Estimated by a model fitted to DFT

Formula & Method & Remark & W_sep [J/m2] \\
\hline
trirutile-type MgTa₂O₆ (100) grown on rhombohedral RbLaSe₂ (101̄4) & ML-estimated r2SCAN+rVV10 & - & 0.8 \\
Pm-3m ZrRh3(110) on Fm-3m Al(110) & ML-estimated r2SCAN+rVV10 & - & 5.9 \\
Fm-3m Cu(100) on C2/c BiVO4(11-1) & ML-estimated r2SCAN+rVV10 & this method failed a lab check: work of separation & 1 \\
hexagonal ScB₂ (101̄1) grown on ζ-Fe2N-type W₂C (101) & ML-estimated r2SCAN+rVV10 & - & 4 \\
cubic AcH₂ (111) grown on tetragonal FePd (101) & ML-estimated r2SCAN+rVV10 & - & 2.2 \\
I4/mmm NbPd3(101) on P-3m1 CaI2(0001) & ML-estimated r2SCAN+rVV10 & this method failed a lab check: work of separation & 0.6 \\
Pt (111)/W₂B (101) interface & ML-estimated r2SCAN+rVV10 & this method has passed no lab check, and failed one on pairs that react & 5.2 \\
cubic Laves phase MgCu₂ (100) grown on SiO₂ (001) (I4̄2d) & ML-estimated r2SCAN+rVV10 & this method failed a lab check: work of separation & 3.1 \\
simple cubic Po (100) grown on tetragonal NbAs (001) & ML-estimated r2SCAN+rVV10 & - & 2.9 \\
cubic C (100) grown on tetragonal ThOSe (001) & ML-estimated r2SCAN+rVV10 & - & 1.2 \\
body-centered cubic K (110) grown on cubic RbI (100) & ML-estimated r2SCAN+rVV10 & this method failed a lab check: work of separation & 0.2 \\
cubic Mo₃Si (111) grown on tetragonal CoPt (101) & ML-estimated r2SCAN+rVV10 & - & 4.2 \\
L12 TmIn₃ (110) grown on tetragonal Ta₃B₂ (110) & ML-estimated r2SCAN+rVV10 & - & 3.3 \\
fluorite-type PtIn₂ (110) grown on cubic ScSe (100) & ML-estimated r2SCAN+rVV10 & - & 1.2 \\
M-LiTa₃O₈ (110) grown on trigonal SiO₂ (101̄0) & ML-estimated r2SCAN+rVV10 & - & 1.8 \\
rhombohedral SrSn₂As₂ (0001) grown on cubic NiAl (110) & ML-estimated r2SCAN+rVV10 & - & 1 \\
Pnma PdGe(011) on P63/m Ti3Se4(11-20) & ML-estimated r2SCAN+rVV10 & - & 0.8 \\
Ce (111)/Ni₂B (112) interface & ML-estimated r2SCAN+rVV10 & this method has passed no lab check, and failed one on pairs that react & 3.8 \\
I4/mmm WSi2(101) on P4/nbm BaAl2Te4(100) & ML-estimated r2SCAN+rVV10 & this method failed a lab check: work of separation & 0.7 \\
cubic LaZn (111) grown on tetragonal Hf₂Ge (112) & ML-estimated r2SCAN+rVV10 & - & 2.9 \\
P6/mmm MgB2(10-11) on Pm-3m Ti3InN(100) & ML-estimated r2SCAN+rVV10 & - & 3.2 \\
hexagonal MoC (112̄0) grown on B2 SmRh (100) & ML-estimated r2SCAN+rVV10 & - & 4.2 \\
orthorhombic CrB (111) grown on cubic InP (110) & ML-estimated r2SCAN+rVV10 & this method failed a lab check: work of separation & 1.8 \\
B2 YbIn (111) grown on cubic InSb (100) & ML-estimated r2SCAN+rVV10 & this method failed a lab check: work of separation & 1.5 \\